About these data: all values are estimated by a machine-learned model of the named method and are neither calculated nor measured. Some random noise has been added.

For reference, the ML-HSE06 binding energy (positive if they attract) (between neutral defects) for the Pt_Ge–Li_i center in zinc-blende Si0.5Ge0.5 (ordered alloy) is 1.2 eV.
For the germanium-on-Si substitution in the interfacial region of PdGe (MnP type)/Si(111) (remark: an idealized interface), ML-r²SCAN gives the interfacial dopant segregation energy as about -0.1 eV.
For reference, the ML-r²SCAN+rVV10 work of separation after relaxation for an interface holding 1/3 ML of carbon between NiAl(110) and Mo2C(111) (ζ-Fe2N structure) (remark: this method has passed no lab check, and failed one on pairs that react) is 3.06 J m-2.
The predicted complex binding energy (neutral pair from neutral constituents, positive = bound) for a S–P defect pair (S_O–P_O) in B1 MgO, using ML-HSE06, is 0.1 eV.
Question: For the AgMg(110)-on-IrO2(100) (rutile structure) interface carrying titanium at 0.92 monolayer coverage (remark: this method has passed no lab check, and failed one on pairs that react), what is the work of separation (relaxed separated slabs minus the joined interface, per unit area, with the impurity on its preferred side) in ML-r²SCAN+rVV10? Answer: 0.4 J m-2.
For the In(101)/HfSiO4(101) (zircon structure) boundary decorated with a sheet density of 4.0e14 fluorine atoms per cm² (remark: not checked against measurements), ML-r²SCAN gives the relaxed separation work (lower of the values for leaving the impurity on the film or on the substrate) as 1.4 J m-2.
The segregation energy (minimum dopant energy over interface sites minus its energy within the semiconductor) that ML-r²SCAN assigns to interstitial silver at the Ni3Ge/Si(001) interface (remark: an idealized interface) is about -1.04 eV.
System: a substitutional gallium atom at the V3Rh (relaxed from COD 1538188)/Ge(111) interface (remark: an idealized interface); functional: ML-r²SCAN; best-site segregation energy: -0.56 eV.
Question: For B-terminated TaB2(0001) (aluminium diboride structure) covered first with nitrogen at a dose of 9.4e14 cm^-2 and then with Tl(0001) (remark: this method has passed no lab check, and failed one on pairs that react), what is the relaxed work of adhesion in ML-r²SCAN+rVV10? Answer: about 1.36 J m-2.
For a film of In(101) on B-terminated MgB2(0001) (aluminium diboride structure) with 0.38 ML of fluorine at the interface (remark: this method has passed no lab check, and failed one on pairs that react), the relaxed separation work at the ML-r²SCAN+rVV10 level of theory is about 1.76 J m-2.
Q: What is the ML-r²SCAN segregation energy (best interface site versus semiconductor bulk, negative values favour pile-up) for a single arsenic atom replacing Ge at an interface site in the Sb/Ge(110) stack (remark: an idealized interface)? A: about -0.33 eV.
The ML-HSE06 data give the E_b (neutral defects, positive if bound) for an O interstitial next to a Te-on-O substitution (O_i–Te_O) in alpha-alumina (R-3c) as 0.9 eV.
The entry for F on O's site next to Te on O's site in α-quartz SiO2 (P3221) records the ML-HSE06 E_b (neutral defects, energy cost of separating the pair) as -0.4 eV.
